Neural-network predictions for real and hypothetical materials (not first-principles results).

With ML-r2SCAN+rVV10, we obtain for amorphous In8Te77S15 (remark: a learned potential made the glass) a modulus of elasticity in tension of 21 GPa. With ML-r2SCAN, we obtain for the Mg3Ga/a-HfSiO4 interface (remark: a learned potential made the glass; this method failed a lab check) a metal gate effective work function of 3.7 eV. Calculations on Dy2Mg6Al6Si2NiO23 [Imm2, orthorhombic] with ML-r2SCAN, quasi-harmonic to first order yield an αV/3 at 300 K (r2SCAN) of 7 ppm/°C. Calculations on amorphous Al40In37Si23 oxynitride with 46% N with ML-r2SCAN+rVV10 (remark: a learned potential made the glass) yield a modulus of elasticity in tension of 140 GPa. With ML-r2SCAN+rVV10, we obtain for SnMgY2O6 [R3, rhombohedral] a predicted electronic band gap of 4.5 eV. Calculations on InAuMgCa [Cmc2_1, orthorhombic] with ML-r2SCAN yield a predicted electronic band gap of 0.0 eV. With ML-r2SCAN, we obtain for a (210)-oriented surface of GaCaLiO4 [Pnma, orthorhombic] an ionization potential of 5.3 eV. Calculations on Si6Ni5As4 [P2/m, monoclinic] with ML-PBEsol yield a bulk elastic modulus of 136 GPa. With ML-r2SCAN+rVV10 with HSE06 band edges, we obtain for Ta(110) in contact with ZnF2(110) (rutile type) an n-type Schottky barrier height of 1.4 eV. Calculations on Sr2Ca(AlO3)2 [C2/m] with ML-r2SCAN yield an effective hole mass of 1.8 mₑ. Calculations on Si2Se [Ama2] with ML-HSE06 with spin-orbit coupling where it matters, over all directions yield an effective mass of electrons of 0.3 mₑ. With ML-r2SCAN, we obtain for PtAg18N6S5O18 [Pmc2_1, orthorhombic] a G of 13 GPa.